Surrogate-model predictions for materials that may not exist (not calculations).

AgAlS₂ [Pna2₁], Nᵢ, growth conditions giving the lowest defect formation energy by ML-r2SCAN+rVV10 with HSE06 band edges (remark: further charges may be stable) => formation energy ΔE_f with the Fermi level at the center of the bandgap 3.3 eV
Hf₃SiO₈ [I-42m], Br_{O} by ML-r2SCAN with HSE06 band edges (remark: further charges may be stable) => (0/+) level relative to the valence band maximum 5.6 eV
Sn₅NiPb₃ [P6₃/mcm] by ML-r²SCAN => shear elastic modulus 13 GPa
HgBeSe₂ [P-4m2], (101) face by ML-r²SCAN => E_vac − E_VBM 5.8 eV
Tl₂SiN₂ [P-1] by ML-r2SCAN+rVV10 (remark: without LO-TO splitting) => highest phonon wavenumber at q = 0 (without LO–TO splitting) 1048 cm⁻¹
SiHf₂O₆ [P2₁/c], (011) face by ML-r²SCAN => E_vac − E_VBM 7.3 eV
CdGeP₂ [I-42d], O_{P}, growth conditions giving the lowest defect formation energy by ML-r2SCAN with HSE06 band edges (remark: further charges may be stable) => formation energy ΔE_f with the Fermi level at the center of the bandgap 1.8 eV
K₂NaCu₂Ni₄P₆ [C2] by ML-r²SCAN => predicted E_gap 0.0 eV
KNdSe₂ [R-3m] by ML-r2SCAN+rVV10 (remark: without LO-TO splitting) => highest phonon wavenumber at q = 0 (without LO–TO splitting) 178 cm⁻¹
Ag₂BiO(As₂O₇) [P2₁/c] by ML-r2SCAN+U and HSE06 => static relative permittivity 15
Sc₁₁V₈C₁₉ [Pnma] by ML-r²SCAN => plasma frequency ω_p 1.6 eV
melt-quenched amorphous Mg–La–O (37.5 at.% Mg, 10 at.% La and 52.5 at.% O) by ML-r²SCAN (remark: a learned potential made the glass) => ε_s 14